# Surrogate-model predictions (not calculations)

| crystal | symmetry | system | theory | remark | result |
|---|---|---|---|---|---|
| zirconium aluminum yttrium oxide glass (Al/(Zr+Al+Y) = 0.38, Y/(Zr+Al+Y) = 0.2) | - | - | ML-DFT-r2SCAN | a learned potential made the glass | dielectric constant κ (static) 17 |
| SnHf2O5 | P21/c, No. 14 | Ga on the Hf site (GaHf) | an ML model of the study of a defect (r²SCAN+rVV10, against HSE06's band edges, with one trapped carrier's self-interaction removed) | further charges may be stable | defect formation energy at mid-gap under the most favorable growth conditions 1.0 eV |
| Fe6GaB2 | Cmmm | (010) surface | ML-RPBE | - | N adsorption energy (RPBE) -0.4 eV |
| Ga0.5625Al0.4375As/Ge0.875Si0.125 heterostructure, pseudomorphic on Ge(110) | - | - | ML-HSE06 with spin–orbit coupling | this method failed a lab check | VBO (Al0.4375Ga0.5625As − Si0.125Ge0.875) -0.8 eV |
| ReRh | Pmma | - | ML-DFT-r2SCAN | - | bulk elastic modulus 351 GPa |
| Y5Sn3 on a silicon(110) substrate, with segregated Mo | - | - | ML-DFT-r2SCAN | - | interface energy E_int 0.3 J/m² |
| In7Se8 | I-4m2, No. 119 | - | ML-DFT-r2SCAN | - | shear modulus μ 14 GPa |
| GaFe2AgS4 | I-42m, No. 121 | - | ML-r²SCAN+rVV10 and PBEsol+U | - | static εr 10 |